## non-crystalline Ga18Sb23Te31Se28
ML-r²SCAN+D3 results
remark: a learned potential made the glass
predicted energy gap excluding band tails: 1.3 eV

## BeCoCr4O8 (space group F-43m)
ML-HSE06 hybrid DFT results
predicted E_gap: 4.2 eV

## Ti3CuAu2 (space group P4/nmm)
ML-r2SCAN meta-GGA results
predicted E_gap: 0.0 eV

## Sr2PO4I (space group Pbcm)
ML-r2SCAN meta-GGA results
ion-clamped dielectric constant (r²SCAN): 3.2

## SrCu3Si2 (space group Cmcm), Si and Sr on each other's sites, charge: 0
ML-r2SCAN meta-GGA results
close anti-site pair energy: 3.7 eV

## junction between Zn0.875Cd0.125Se and In0.25Ga0.75As on Zn0.875Cd0.125Se(001)
ML-HSE06 + SOC results
remark: this method failed a lab check
valence band offset (Zn0.875Cd0.125Se relative to In0.25Ga0.75As): -0.9 eV

## Tl3ScY2Se6 (space group Pca21)
ML-HSE06 hybrid DFT results
predicted E_gap: 1.6 eV

## Ni2TiSi2O8 (space group C2/m)
ML-r²SCAN+U results
shear modulus G: 77 GPa

## S in Al at 400 K
ML-r2SCAN meta-GGA results
Gibbs free energy of grain boundary segregation: -1.1 eV

## CaMgMn15Au7 (space group P4/nmm)
ML-r2SCAN meta-GGA results
shear modulus G: 40 GPa

## a-Fe63Ge23B14
ML-r2SCAN meta-GGA results
remark: a learned potential made the glass; the modulus is about 15% above a fully relaxed glass's
modulus of elasticity: 130 GPa

## RbBeRhSe3 (space group P3m1)
ML-r2SCAN meta-GGA results
m_e*: 0.5 m0

## La2O3 (013) (space group Pnma)
ML-r2SCAN meta-GGA results
surface energy: 0.8 J/m2

## Ti7B12 (space group Immm)
ML-r2SCAN meta-GGA results
remark: without LO-TO splitting
highest-frequency Γ mode without LO–TO splitting: 872 cm^-1

## In0.0625Ga0.9375As0.625P0.375/In0.125Ga0.875As0.875P0.125 on GaAs(001)
ML-HSE06 + SOC results
remark: this method failed a lab check
conduction band offset (In0.125Ga0.875As0.875P0.125 relative to In0.0625Ga0.9375As0.625P0.375): -0.2 eV

## BaCuNi2SbPd (101) (space group Immm)
ML-r2SCAN meta-GGA results
E_vac − E_F: 2.9 eV

## W4O11I2 (space group C2/c), I and W on each other's sites, charge: 0
ML-r2SCAN meta-GGA results
close anti-site pair energy: 5.6 eV

## amorphous B61Co39 oxynitride with 28% N
ML-r²SCAN with HSE06's shift results
remark: a learned potential made the glass; this method failed a lab check
predicted E_g (Tauc): 4.0 eV

## Ba2TiO4 (-131) (space group P-1), from the bulk band edges
ML-r²SCAN+U results
ionization energy: 5.4 eV

## indium triphosphide on a germanium(110) substrate
ML-r²SCAN with HSE06 band edges results
remark: this method failed a lab check
n-type Schottky barrier height: 0.5 eV

## C6Cs8FeN10O2S2 (space group C2/c)
ML-r²SCAN+rVV10 results
formation energy per atom: -0.7 eV per atom

## Ti (space group P6_3/mmc), dilute Sc solute
ML-r2SCAN meta-GGA results
ΔH_sol (elemental solute reference): 0.4 eV

## Ag3SbS4 (space group Pmn2_1), H interstitial
an ML model of the study of a defect (r²SCAN, against HSE06's band edges) results
remark: further charges may be stable
defect formation energy (DFE) with E_F at the center of the band gap, under defect-favoring growth conditions: 1.0 eV

## C16H11Cl4CsO6 (space group P-1)
ML-r²SCAN+rVV10 results
bulk modulus B: 13 GPa

## amorphous Nb54Al23Ta17Te6 oxide
ML-r²SCAN+rVV10 results
remark: a learned potential made the glass
modulus of elasticity: 77 GPa

## Al20P4C5N6O5 (space group Pmn2_1)
ML-PBE0 results
static ε_r: 9

## SrMn2OTe2 (100) (space group Pmmn)
ML-r2SCAN meta-GGA results
ionization energy: 4.6 eV

## NbCr3P2C2 (space group P3m1)
ML-r2SCAN meta-GGA results
shear modulus G: 128 GPa

## PbTiO3 (space group P4mm), N-on-O substitution, defect formation energy minimized over growth conditions
ML-r²SCAN with HSE06 band edges results
remark: further charges may be stable
formation energy with the Fermi level at midgap: 2.4 eV

## tetragonal zirconia(001)/gadolinium vanadate (100) heterojunction
ML-r²SCAN+rVV10 with HSE06 band edges results
remark: 4f levels left out
valence band offset (ZrO2 relative to GdVO4): 0.0 eV

## GaPO4 (001) (space group C222_1), from the bulk band edges
ML-HSE06 hybrid DFT results
ionization energy: 9.8 eV

## LaZn4 on an InGaAs2(110) substrate
ML-r2SCAN meta-GGA results
interfacial energy per unit area (γ_int): -0.2 J/m2